Approximate values from a learned model for materials that may not exist:

When MnIr2Se4 (Fd-3m) is calculated with ML-r²SCAN, the pressure derivative of the band gap is -1 meV/GPa.